Properties predicted by machine learning for possibly hypothetical materials (not simulated directly):

ML-DFT (r2SCAN) gives amorphous CoSnMo (atomic ratio Co:Sn:Mo = 61:21:18) (remark: a learned potential made the glass; the modulus is about 15% above a fully relaxed glass's) a Young's modulus of 119 GPa. ML-HSE06 with spin–orbit coupling gives an AlAs/Hg0.5625Cd0.4375S0.4375Se0.5625 heterostructure, (001) orientation, at the in-plane lattice constant of InAs (remark: this method failed a lab check) a hole barrier from the first layer into the second of 0.37 eV. ML-r2SCAN+rVV10 gives amorphous Ti17.5La12Al6.9O63.5 (remark: a learned potential made the glass) a density of 4.76 g/cm³. ML-r2SCAN+rVV10 gives the MoO2Cl2 homobilayer (remark: this method failed a lab check) a work of separation of 0.199 J/m². ML-DFT (r2SCAN) gives rhombohedral ordered Ba0.5Sr0.5MgSn0.875Ge0.125 (R3m) a shear modulus of 26.6 GPa. ML-r2SCAN+rVV10 predicts that Pb-terminated PbTiO3(100) (tetragonal perovskite structure) with a TiAl(101) overlayer (remark: this method failed a lab check) has a work of separation of 1.13 J/m². ML-hybrid DFT (HSE06) predicts that a hexagonal K2RuH6(10-10) slab (P-62c) (from the bulk band edges) has an ionization energy of 3.91 eV. ML-r2SCAN+rVV10 predicts that tetragonal Y5BiTe4 (I4/mmm) has an energy of formation of -1.48 eV/atom. ML-DFT (r2SCAN) gives an orthorhombic PtSi3(010) slab (Pmmn) a work function of 4.87 eV. ML-DFT (r2SCAN) predicts that monoclinic Ti9C6Bi2 (Cm) has a bulk modulus of 138 GPa. ML-DFT (r2SCAN) predicts that the neutral N vacancy (VN) in hexagonal HgScTi2N2 (P6_3/mmc) (N-rich limit) has a defect formation energy of 4.56 eV. ML-r2SCAN+rVV10 gives tetragonal Hf6Ti8ZnCo2S4 (P-4m2) an energy of formation of -0.79 eV/atom. ML-r2SCAN+rVV10 with HSE06 band edges gives hexagonal WS2(0001) with an orthorhombic MgB7(010) overlayer a valence offset (film less substrate) of 0.13 eV. ML-DFT (r2SCAN) predicts that monoclinic Th2HfO6 (P2_1/c) has an electronic permittivity by r2SCAN of 4.44. ML-r2SCAN+rVV10 with HSE06 band edges predicts that rhombohedral Cs2O(0001) with an antifluorite K2S(110) overlayer has a valence offset (film less substrate) of -1.93 eV. ML-DFT (r2SCAN) gives monoclinic La4FeCuSn4 (P2/m) a plasma frequency of 1.63 eV. ML-HSE06 on a learned potential's paths predicts that Al migration by the interstitial mechanism in AlGaP2 (P-4m2) (charge: 3, path: the easiest) has a migration barrier of 1.27 eV. ML-HSE06 on a learned potential's paths predicts that Cd hopping between interstitial positions in tetragonal CdGa2GeAs4 (I-42m) (ion charge: 2, path: the easiest) has a migration barrier of 0.45 eV. ML-DFT (r2SCAN) gives trigonal Mg3Al13Ni5Ir3 (P-3) a bulk modulus of 130 GPa. ML-DFT (r2SCAN) gives orthorhombic GaCo3O6 (Imm2) a predicted band gap of 1.12 eV. ML-DFT (r2SCAN) predicts that Y3In2Ga10Sb3Pd3 (R3m) has a predicted band gap of 0.00 eV. ML-r2SCAN with HSE06 band edges gives V2Ga5 on an AlGaSb2(110) substrate (remark: this method failed a lab check) an electron barrier of 0.48 eV. ML-r2SCAN+rVV10 gives Fm-3m Au(100) on P-31m PbSb2O6(11-20) (remark: this method failed a lab check) a work of separation of 1.03 J/m². ML-DFT (PBEsol) gives the (21-32) surface of Hf5Sc3Se (P63/mcm) a surface energy of 1.64 J/m2. ML-r2SCAN+rVV10 predicts that Pnma Ni2Si(001) on F-43m BP(100) (remark: this method failed a lab check) has a work of separation of 3.26 J/m². ML-r2SCAN+rVV10 gives an orthorhombic La2IrSi3(110) slab (C222_1) a surface energy of 1.39 J/m2. ML-DFT (r2SCAN) predicts that amorphous Hf–Al–Ba–O–N (23.2 at.% Hf, 10.6 at.% Al, 6.9 at.% Ba, 39.1 at.% O and 20.1 at.% N) (remark: a learned potential made the glass) has a static dielectric constant of 16.5. ML-r2SCAN+U predicts that monoclinic Li8ScFePt2O12 (C2) has a shear modulus of 63 GPa. ML-DFT (r2SCAN) gives a rhombohedral W3Nb3Pt2(13-41) slab (R32) a surface energy of 2.91 J/m2. ML-DFT (PBEsol) gives the (10-11) surface of Sr5Cu2Ni3Sn5 (P-3m1) a work function of 3.12 eV. ML-r2SCAN+rVV10 predicts that cubic Rb3SbO3 (P2_13) has a mean electron mass of 2.72 m_e. ML-DFT (r2SCAN) gives hexagonal CaGa2AlON3 (P6_3mc) a predicted band gap of 2.86 eV.